compound & symmetry & system & theory & remark & result \\
\hline
amorphous Ge$_{22}$S$_{18}$Sb$_{31}$Se$_{29}$ & - & - & ML-r2SCAN+rVV10 & a learned potential made the glass & material density 4.79 g cm⁻³ \\
Cu & #229 & dilute solid solution of calcium & ML-r²SCAN & - & enthalpy of solution from the pure element 1.50 eV \\